Please note that all values here are machine-learned estimates of the indicated method's results, not actual calculations or measurements. Some random noise has been added.

Method: estimated HSE06; property: pair binding energy (energy of the isolated neutral defects minus that of the neutral pair); structure: Te at a site normally held by S paired with C substituting for S at nearest-neighbour distance in monolayer MoS2; value: about 0.3 eV.
Result for one Zn atom in place of a host Te atom in the first coordination shell of a single Ta atom replacing Te in monolayer MoTe2, estimated HSE06 level, pair binding strength (energy by which the neutral pair lies below its separate neutral constituents): about 0.77 eV.
With estimated HSE06, the pair binding energy (neutral charge states, negative if unbound) for a complex of the Al interstitial and a single Cr atom replacing Ge at nearest-neighbour separation in SiGe, ordered as zinc blende (the real alloy is random) is 2.3 eV.
Going by estimated HSE06, the pair binding strength (energy by which the neutral pair lies below its separate neutral constituents) for a pair of adjacent defects in SiGe, ordered as zinc blende (the real alloy is random) comprising substitutional Na on the Ge site and the Cu_i defect should be 2.39 eV.
System: an overlayer of In(101) on C40-type TaSi2(11-21) with H at an areal density of 6.9 nm^-2 at the buried interface (remark: this method has passed no lab check, and failed one on pairs that react); functional: estimated r2SCAN+rVV10; relaxed work of separation: about 1.5 J/m2.
For the Bi(0001)/LaScO3(010) (orthorhombic perovskite structure) interface with 3.8 F atoms per square nanometre (remark: not checked against measurements), the relaxed work of separation at the estimated r2SCAN level of theory is about 0.8 J/m².
Using estimated HSE06, we find that the total binding energy (fully separated minus clustered, neutral charge states throughout) for a vacancy decorated with two Ga and two Al on adjacent substitutional sites in Si is 4.8 eV.
Using estimated r2SCAN, we find that the minimum segregation energy (interface minus semiconductor interior, at the most favourable site) for the Hf2Cu/SiGe(110) heterointerface hosting a single B atom replacing Si (remark: an idealized interface) is about -1.24 eV.
